| Compound | Functional | Remark | n-SBH [eV] |
|---|---|---|---|
| rhodium(111) contact to 1L-SnO | ML-r2SCAN+rVV10 with HSE06 band edges | this method failed a lab check | 1.81 |
| chromium(100) contact to 1L-MoSe2 | ML-r2SCAN+rVV10 with HSE06 band edges | this method failed a lab check | 0.77 |
| AuIn2(111) contact to 1L-MoSe2 | ML-r2SCAN+rVV10 with HSE06 band edges | this method failed a lab check | 0.61 |
| molybdenum(100) contact to 1L-MoSe2 | ML-r2SCAN+rVV10 with HSE06 band edges | this method failed a lab check | 0.75 |
| niobium disulfide contact to 1L-PdS2 | ML-r2SCAN+rVV10 with HSE06 band edges | this method failed a lab check | 1.66 |
| tungsten(110) contact to 1L-SnSe | ML-r2SCAN+rVV10 with HSE06 band edges | this method failed a lab check | 0.74 |
| titanium carbide (100) contact to 1L-GaS | ML-r2SCAN+rVV10 with HSE06 band edges | this method failed a lab check | 0.73 |
| Td-WTe2 contact to 1L-SnSe2 | ML-r2SCAN+rVV10 with HSE06 band edges | this method failed a lab check | 0.21 |
| osmium(0001) contact to 1L-SnSe | ML-r2SCAN+rVV10 with HSE06 band edges | this method failed a lab check | 0.72 |
| hafnium ditelluride contact to 1L-WS2 | ML-r2SCAN+rVV10 with HSE06 band edges | this method failed a lab check | 1.06 |
| antimony(0001) contact to 1L-BiOI | ML-r2SCAN+rVV10 with HSE06 band edges | this method failed a lab check | -0.25 |
| nickel(111) contact to 1L-WSi2N4 | ML-r2SCAN+rVV10 with HSE06 band edges | this method failed a lab check | 0.78 |